Bi2ScLaO6 (space group Fm-3m) was studied in ML-r2SCAN, where its average electron effective mass equals 0.4 m_0.

Within ML-r2SCAN, the SiO2/AuSb interface (remark: a learned potential made the glass) is found to have an ideal work of separation with unrelaxed surfaces of 0.0 J/m^2.

Within ML-HSE06 with spin–orbit coupling, the junction between In0.8125Ga0.1875As0.5P0.5 and In0.5Al0.0625Ga0.4375Sb (substrate: GaSb(001)) (remark: this method failed a lab check) is found to have a conduction-band offset (second layer minus the first layer) of 0.6 eV.

Within ML-r²SCAN+rVV10 with HSE06 band edges, tetragonal MgF2 (101) on rhombohedral Sr2NBr (10-14) is found to have a valence-band offset (film minus the substrate) of -5.9 eV.

CaTiO3 (100) covered by CuPd (110) was studied in ML-r²SCAN+rVV10 with HSE06 band edges, where its electron barrier height equals 0.5 eV.

Pd3Al3Li8Na3O4F22 (space group Pnma, no. 62) was studied in ML-r²SCAN and HSE06, where its ε(0) equals 7.

Within ML-r2SCAN, Zn8Cu9Ca2 (space group Amm2, no. 38) is found to have a bulk elastic modulus of 98 GPa.

a-Ga-Ta-La-Si-O (cation ratio Ga:Ta:La:Si = 65:16:15:4) was studied in ML-HSE06 (remark: a learned potential made the glass), where its predicted E_g (with band tails) equals 4.8 eV.

the junction between AlAs and In0.5Al0.125Ga0.375As0.6875P0.3125 (substrate: In0.3125Ga0.6875As(110)) was studied in ML-HSE06 with spin–orbit coupling (remark: this method failed a lab check), where its conduction-band offset (second layer minus the first layer) equals -0.4 eV.

Within ML-r²SCAN, quasi-harmonic to first order, Y5Bi3O12 (space group Ia-3d, no. 230) is found to have a r²SCAN orientation-averaged coefficient of linear thermal expansion at 300 K of 10 ppm/°C.

Within ML-r2SCAN, Cd4CeSr4CsAs7 (space group R3m, no. 160) is found to have a high-frequency dielectric constant ε_∞ (r2SCAN) of 11.

ZrCdAg2Te2Se2 (space group Fmm2, no. 42) (at 300 kelvin) was studied in ML-r²SCAN+rVV10, where its κ_L (isotopically pure) equals 0.6 W/(m·K).